Machine-learning estimates, not calculations

hexagonal PtSn(10-11)/rhombohedral NaYS2(10-11) junction; ML-predicted r2SCAN+rVV10 (remark: this method failed a lab check: work of separation); work of separation W_sep 1.37 J m⁻²
Pm-3m SmRh(110) on Fd-3m Si(110); ML-predicted r2SCAN+rVV10 (remark: this method failed a lab check: work of separation); work of separation W_sep 2.82 J m⁻²